# ML estimates for real and hypothetical materials (not calculations)

Calculations on trigonal GdPdSbO6 (0001) (P312) with ML-r²SCAN+D4 yield an IP of 5.34 eV.